Estimates, from a fitted model

# ML-estimated forbidden gap [eV]; ML-estimated thermal conductivity k [W/(m K)]
Ga0.78In0.22Se is 1.83 5.3
Sr2Fe2Se3O2 (space group P21/c) is 0.96 2.34
ZnAg2GeSe4 is 1.61 0.59
Sn0.1Ge0.9Te is 0.62 1.24
Al0.98In0.02N is 5.78 52
SrIn1.4Ga0.6Se2S2 is 2.77 0.98
Co0.7Ni0.3Ga2Se4 is 1.43 2.26
BaNb2V2O11 (space group R-3m) is 2.15 2.41
Pb0.9TeTl0.1 is 0.30 1.15
KTaMoO6 is 3.34 2.00
Mg2Ge3O9 is 5.24 7.1
Zr1.13Ta0.87N3.03O0.12 is 1.72 4.68
ordered Ba0.8Ca0.2Te is 3.05 2.26
Hg0.2Al2.4Ag0.4Te3.8Se0.2 is 1.53 1.03
NaSrLaTe3 is 2.40 1.20
BaCo2O4 is 1.22 3.88